Q: What does ML-HSE06 on a learned potential's paths give for rhodium diffusion via vacancies in Rh3AsS4 in Pmn21 (ion charge: 1, path: the easiest)?
A: The E_mig is 2.30 eV.

Task: estimate the ML-r2SCAN meta-GGA result for Sc2Ni3Ge5 in Ibam.
Answer: shear modulus 44.3 GPa